Compound & Theory & Result \\
\hline
LaSF (001) [P4/nmm] on a BiPO$_{4}$ (10$\bar{1}$0) [P3$_{1}$21] substrate & ML-r2SCAN+rVV10 with HSE06 band edges & valence band offset (LaSF relative to BiPO$_{4}$) 1.7 eV \\
Sr$_{4}$P$_{2}$O (101) [I4/mmm] on a GeO$_{2}$ (100) [P4$_{2}$/mnm] substrate & ML-r2SCAN+rVV10 with HSE06 band edges & valence band offset (Sr$_{4}$P$_{2}$O relative to GeO$_{2}$) 3.5 eV \\
BaSiO$_{3}$ (001) [P2$_{1}$2$_{1}$2$_{1}$] on a CdP$_{2}$ (100) [Pna2$_{1}$] substrate & ML-r2SCAN+rVV10 with HSE06 band edges & valence band offset (BaSiO$_{3}$ relative to CdP$_{2}$) -2.8 eV \\
P63/mmc InGaO3(10-12) on Fd-3m Si(100) & ML-r2SCAN+rVV10 with HSE06 band edges & valence band offset (InGaO$_{3}$ relative to Si) -3.2 eV \\
P42/mnm MgF2(100) on Pnma SnS(100) & ML-r2SCAN+rVV10 with HSE06 band edges & valence band offset (MgF$_{2}$ relative to SnS) -6.7 eV \\
SnTe (111) [Fm$\bar{3}$m] on a ScTaO$_{4}$ (010) [P2/c] substrate & ML-r2SCAN+rVV10 with HSE06 band edges & valence band offset (SnTe relative to ScTaO$_{4}$) 4.3 eV \\
Bi$_{2}$Al$_{4}$O$_{9}$ (010) [Pbam] on a ScNbO$_{4}$ (010) [P2/c] substrate & ML-r2SCAN+rVV10 with HSE06 band edges & valence band offset (Bi$_{2}$Al$_{4}$O$_{9}$ relative to ScNbO$_{4}$) 0.7 eV \\
SrSe (100) [Fm$\bar{3}$m] on a Si (100) [Fd$\bar{3}$m] substrate, fit 4 & ML-r2SCAN+rVV10 with HSE06 band edges & valence band offset (SrSe relative to Si) -1.6 eV \\
Li$_{2}$S (111) [Fm$\bar{3}$m] on a HfO$_{2}$ (110) [Fm$\bar{3}$m] substrate & ML-r2SCAN+rVV10 with HSE06 band edges & valence band offset (Li$_{2}$S relative to HfO$_{2}$) 0.9 eV \\
Fm-3m KBr(100) on Fm-3m MgS(100) & ML-r2SCAN+rVV10 with HSE06 band edges & valence band offset (KBr relative to MgS) -1.4 eV \\
I-4 ZnGa2Se4(001) on F-43m BN(100) & ML-r2SCAN+rVV10 with HSE06 band edges & valence band offset (ZnGa$_{2}$Se$_{4}$ relative to BN) 0.5 eV \\
Ca2ZnN2(001) with a BaSnF6(11-20) overlayer, lattice match 3 & ML-r2SCAN+rVV10 with HSE06 band edges & valence band offset (BaSnF$_{6}$ relative to Ca$_{2}$ZnN$_{2}$) -6.8 eV \\
I41/amd TiO2(101) on Pm-3m TlCl(100) & ML-r2SCAN+rVV10 with HSE06 band edges & valence band offset (TiO$_{2}$ relative to TlCl) -2.9 eV \\
Mg$_{2}$NF (001) [I4$_{1}$/amd] on a NaBr (100) [Fm$\bar{3}$m] substrate & ML-r2SCAN+rVV10 with HSE06 band edges & valence band offset (Mg$_{2}$NF relative to NaBr) 2.0 eV \\
Pnma Ca3AsN(110) on R-3m Cs2O(0001) & ML-r2SCAN+rVV10 with HSE06 band edges & valence band offset (Ca$_{3}$AsN relative to Cs$_{2}$O) 0.8 eV \\
GaPO$_{4}$ (10$\bar{1}$2) [P3$_{1}$21] on a Se (10$\bar{1}$0) [P3$_{1}$21] substrate & ML-r2SCAN+rVV10 with HSE06 band edges & valence band offset (GaPO$_{4}$ relative to Se) -3.1 eV \\
Ia-3 AgSbF6(100) on Imma Zn2SnO4(001) [spinel (100)] & ML-r2SCAN+rVV10 with HSE06 band edges & valence band offset (AgSbF$_{6}$ relative to Zn$_{2}$SnO$_{4}$) -1.0 eV \\
FeAs$_{2}$ (101) [Pnnm] on a KYS$_{2}$ (10$\bar{1}$4) [R$\bar{3}$m] substrate & ML-r2SCAN+rVV10 with HSE06 band edges & valence band offset (FeAs$_{2}$ relative to KYS$_{2}$) 1.4 eV \\
PbTe (100) [Fm$\bar{3}$m] on a Bi$_{2}$Te$_{3}$ (0001) [R$\bar{3}$m] substrate & ML-r2SCAN+rVV10 with HSE06 band edges & valence band offset (PbTe relative to Bi$_{2}$Te$_{3}$) 0.6 eV \\
LaGaO$_{3}$ (001) [Pnma] on an InP (110) [F$\bar{4}$3m] substrate & ML-r2SCAN+rVV10 with HSE06 band edges & valence band offset (LaGaO$_{3}$ relative to InP) -2.7 eV \\
Fm-3m CaTe(100) on Im-3 CoSb3(110) & ML-r2SCAN+rVV10 with HSE06 band edges & valence band offset (CaTe relative to CoSb$_{3}$) -0.9 eV \\
Y$_{3}$Al$_{5}$O$_{12}$ (110) [Ia$\bar{3}$d] on a SnSe (010) [Cmcm] substrate, fit 2 & ML-r2SCAN+rVV10 with HSE06 band edges & valence band offset (Y$_{3}$Al$_{5}$O$_{12}$ relative to SnSe) -3.6 eV \\
GeO$_{2}$ (10$\bar{1}$1) [P3$_{1}$21] on a HfO$_{2}$ (110) [Pca2$_{1}$] substrate & ML-r2SCAN+rVV10 with HSE06 band edges & valence band offset (GeO$_{2}$ relative to HfO$_{2}$) -1.0 eV \\
LiO (10$\bar{1}$2) [P6$_{3}$/mmc] on a BAsO$_{4}$ (100) [I$\bar{4}$] substrate & ML-r2SCAN+rVV10 with HSE06 band edges & valence band offset (LiO relative to BAsO$_{4}$) 2.9 eV \\